MgZn3 [Pm-3m, #221]; ML-DFT-r2SCAN; reflectivity (450 nm) 85.7 %
MoAg2Co2 [P4/mbm, #127]; ML-DFT-r2SCAN; reflectivity (450 nm) 61.1 %
Rh4Pt3Zn [C2/m, #12]; ML-DFT-r2SCAN; reflectivity (450 nm) 71.6 %
Y2CuSc3Ga4 [P-4m2]; ML-DFT-r2SCAN; reflectivity (450 nm) 45.9 %